These calculated values have been blurred a little, so none is exact.

For migration of the vanadium interstitial in ZrSiO$_4$ (zirconium silicate) (I4$_1$/amd, no. 141, zircon-type, 2+ charge state, unpaired electrons: 3), the barrier to migration in the [0 0 1] direction expected from approximate DFT (r2SCAN) is about 1.0 eV.
Evaluating the barrier to migration in the [0 0 1] direction for migration of the antimony interstitial in Si$_3$N$_4$ (silicon nitride) (P6$_3$/m, no. 176, β-phase, 1- charge state) with approximate hybrid DFT (HSE06) gives 0.54 eV.
If approximate hybrid DFT (HSE06) is used for B migration by the interstitial mechanism in SiGe (F-43m, ordered zinc-blende, charge -1), the resulting migration barrier in all three dimensions is 0.5 eV.
Approximate hybrid DFT (HSE06) puts the barrier to migration in the [0 0 1] direction for migration of the chlorine interstitial in ZrSiO$_4$ (zirconium silicate) (I4$_1$/amd, no. 141, zircon-type, 1- charge state) (remark: In r2SCAN a form with the displaced host atom further from the guest, or the host further rearranged, lies up to 0.5 eV below the lowest compact form) at 0.41 eV.
Approximate DFT (r2SCAN) migration barrier in all three dimensions for the rhenium–vacancy pair moving on the molybdenum sublattice in Mo (molybdenum) (Im$\bar{3}$m, no. 229, bcc): 1.48 eV.
When migration of the titanium interstitial in HfO$_2$ (hafnium oxide) (Pca2$_1$, no. 29, polar orthorhombic, 2+ charge state, unpaired electrons: 2) (remark: r2SCAN's barrier changed by +0.40 eV from the smaller supercell to the larger, so it may not be converged in the cell's size; If the spin changes on the way, to 0 unpaired electrons, the barrier in r2SCAN could be as low as 2.57 eV) is treated with approximate DFT (r2SCAN), the barrier to migration in the [0 0 1] direction is 3.1 eV.
Approximate DFT (r2SCAN) predicts the ΔE$_m$ for migration in the (0 0 1) plane for migration of the zirconium interstitial in ordered In$_{0.5}$Ga$_{0.5}$As (P$\bar{4}$m2, no. 115, ordered zinc-blende, 2+ charge state) to be 1.37 eV.
For the barrier to migration in the [0 1 0] direction for migration of the sulfur interstitial in YF$_3$ (yttrium fluoride) (Pnma, no. 62, orthorhombic, 2+ charge state), the approximate hybrid DFT (HSE06) value is 1.4 eV.
[approximate hybrid DFT (HSE06)] The migration barrier in all three dimensions for migration of the silicon interstitial in CdTe (cadmium telluride) (F$\bar{4}$3m, no. 216, zinc-blende, 2+ charge state) is 1.0 eV.
Approximate DFT (r2SCAN) barrier to migration in the [0 0 1] direction for Ti migration by the interstitial mechanism in Ga2O3 (C2/m, β-phase, charge +4): 1.03 eV.
The approximate hybrid DFT (HSE06) functional places the barrier to migration in the [0 0 1] direction for migration of the argon interstitial in SnO$_2$ (tin dioxide) (P4$_2$/mnm, no. 136, rutile, neutral charge state) at about 0.34 eV.
The approximate DFT (r2SCAN) data give the migration barrier in all three dimensions for K migration by the interstitial mechanism in BAs (F-43m, zinc-blende, charge +1) as 1.10 eV.
For the migration barrier in all three dimensions of migration of the chromium interstitial in ZnSe (zinc selenide) (F$\bar{4}$3m, no. 216, zinc-blende, 1+ charge state, unpaired electrons: 5), approximate hybrid DFT (HSE06) yields 0.02 eV.
For migration of the zirconium interstitial in SnO$_2$ (tin dioxide) (P4$_2$/mnm, no. 136, rutile, 4+ charge state), the approximate hybrid DFT (HSE06) barrier to migration in the [0 0 1] direction is 1.38 eV.
